Estimates, from a fitted model

Columns: ML-estimated band gap [eV]; ML-estimated formation enthalpy per atom [eV/atom]; ML-estimated Young's modulus [GPa]
LiTmS₂ is 3.63 -2.10 80
Al₀.₁₉₂Pr₀.₄₄₈In₀.₁₃Ga₀.₂₃As is 0.80 -0.95 90
Lu2.85Ho0.15NbO7 is 3.80 -3.61 200
ScP₀.₉As₀.₁S₄ is 2.50 -1.08 39
Li10Cd2Sb4O13 is 3.60 -1.86 68
SnAs₂O₇ is 4.08 -1.56 110
Mg(BiTe₂)₂ is 0.31 -0.40 50
Cd₂SnO₃ is 2.18 -1.35 74
SiBi is 0.74 0.04 47
Pb0.7Cu0.3Se is 0.64 -0.40 45
HoNi0.184Pt0.736Sb is 0.16 -1.21 140
Rb3Co2O4 is 1.40 -1.45 38
Rh₀.₁Ru₀.₉S₁.₉₆ is 1.25 -0.67 290
Zn0.63Mn0.37Al2Se4 is 3.16 -1.04 59
LiBi₀.₆Ge₁.₄CuSe₄ is 1.11 -0.52 45
Sr₂Fe₀.₅In₀.₅TaO₆ is 2.67 -2.95 190
ordered In₀.₅Al₀.₅O is 1.94 -2.40 170
Rb₂NiS₂ is 1.91 -1.01 27
SnI₂N₂O₆ is 3.08 -0.43 25
Mg0.44Cd0.56Cu2S4Sn is 1.41 -0.61 65
Ba₂FeSbO₆ is 2.13 -2.45 210
Ba5Al2S8 is 3.70 -2.14 58
C2 BaAg₂SiSe₂S₂ is 2.08 -0.97 44
SnZr₀.₂₁Ti₀.₇₉Se₃ is 0.69 -0.94 46
Pm-3m Zn3Ga2N4 is 2.18 -0.33 220
CoCl₁.₇Br₀.₃ is 3.78 -1.04 28
GaAs0.98N0.02 is 1.27 -0.40 110
RbEuSiS4 is 1.77 -1.56 35
Cu2Zn0.81Cd0.19SnS4 is 1.47 -0.58 75
Lu₁.₉₈Gd₀.₀₂Si₂O₇ is 7.20 -3.56 190
Pc La4SnTe7 is 0.71 -1.54 67
CaCu₂SnSe₄ is 1.50 -0.78 45